In place of calculations or measurements, all entries below give a machine-learned model's estimate of what the named method would yield. Some random noise has been added.

The ML-DFT-r2SCAN interfacial work of separation for Ni(111) on AlF₃(112̄0) (rhombohedral trifluoride structure) with 1.2e15 sulfur atoms per square centimetre between them (remark: not checked against measurements) is 0.04 J m⁻².
ML-DFT-r2SCAN predicts the impurity-modified work of separation for the CuZn(110)/ZrN(001) (rock salt structure) junction incorporating 4.2e14 atoms/cm² of boron (remark: not checked against measurements) to be 2.42 J m⁻².
[ML-DFT-r2SCAN] The relaxed separation energy per unit area for WC-terminated W₂C(110) (ζ-Fe2N structure) covered first with aluminum at a coverage of 2/3 ML and then with Ti(0001) (remark: not checked against measurements) is 4.1 J m⁻².
For reference, the ML-DFT-r2SCAN impurity-modified work of separation for the Cu(001)/MgF₂(110) (rutile structure) boundary decorated with oxygen at an areal density of 7.6 nm^-2 (remark: not checked against measurements) is 0.53 J m⁻².
Note on the Tl(0001)/V-terminated VB₂(0001) (aluminium diboride structure) junction incorporating carbon at a coverage of 0.86 ML (remark: this method has passed no lab check, and failed one on pairs that react): work of adhesion (energy per area to part the interface into relaxed surfaces, leaving the impurity where the energy is lower) with ML-r²SCAN+rVV10 is 1.5 J m⁻².
In ML-DFT-r2SCAN, the relaxed interfacial work of separation associated with Pd(111) deposited over nitrogen impurities at 2.9e14 cm⁻² on PtCoO₂(011̄2) (delafossite structure) (remark: not checked against measurements) is 1.5 J m⁻².
Entry for the Li(110)/Si₃N₄(0001) (α-silicon nitride structure) interface after the addition of oxygen at 2/3 monolayer coverage (remark: this method failed its lab check): ML-r²SCAN+rVV10 relaxed work of separation = 2.5 J m⁻².
The ML-r²SCAN+rVV10 functional places the relaxed work of separation for ZrO₂(001) (baddeleyite structure) covered first with an amount of oxygen equivalent to 1/3 ML and then with Ni(111) (remark: this method failed a lab check: a work of adhesion's change between two substrates) at about 1.4 J m⁻².
ML-r²SCAN+rVV10 predicts the relaxed work of separation for the In(101)/B-terminated Mo₂B(001) (CuAl2 structure) boundary decorated with 5.4 chlorine atoms per square nanometre (remark: this method has passed no lab check, and failed one on pairs that react) to be 0.9 J m⁻².
We consider a layer of Pt(111) on a substrate of CaF₂(111) (fluorite structure) with 11.2 hydrogen atoms per square nanometre sandwiched between them (remark: this method failed a lab check: a work of adhesion's change between two substrates), for which the ML-r²SCAN+rVV10 interfacial work of separation is 0.40 J m⁻².
The ML-DFT-r2SCAN prediction for the relaxed work of separation of Au(111) on Ta-terminated Ta₂N(0001) (ε-Fe2N structure) with 2.1e14 atoms/cm² of magnesium trapped beneath the film (remark: not checked against measurements) is 3.58 J m⁻².
Note on CdF₂(111) (fluorite structure) coated with Ru(0001), with fluorine at an areal density of 8.0 nm^-2 at the boundary (remark: not checked against measurements): relaxed work of separation (cost per unit area of detaching the film, with the impurity on the more favourable face) with ML-DFT-r2SCAN is 1.15 J m⁻².
